Surrogate-model predictions

crystal & case & method & result \\
\hline
polar orthorhombic HfO2 & Zr replacing a Hf atom beside P on the O site & ML-predicted HSE06 & binding energy at E_F = the host's own trapped hole's level 0.1 eV \\
β-Si3N4 & B_Si substitution paired with a Be atom occupying a Si site & ML-HSE06 & binding energy (positive if they attract) (Fermi level at the conduction band's bottom) -1.24 eV \\
Ge-I & C substituting for Ge with one Zn atom in place of a host Ge atom as its nearest neighbour & surrogate HSE06 & binding energy (positive if they attract) (C_Ge(0) + Zn_Ge(-2) → C_Ge–Zn_Ge(-2)) 0.4 eV \\
bixbyite Y2O3 & interstitial Ni atom directly beside Se substituting for O & estimated HSE06 & complex binding energy for total charge +4 -0.67 eV \\